Machine-learning estimates (not simulated directly):

At the ML-r2SCAN+rVV10 level, Ca4LaTe5 (space group R-3m) (remark: without LO-TO splitting) shows a maximum zone-center phonon frequency (no LO-TO splitting) of 216 cm⁻¹. At the ML-r2SCAN+rVV10 level, CaAl4Se7(210) surface (space group Pmn21) shows a surface energy σ of 0.5 J/m2.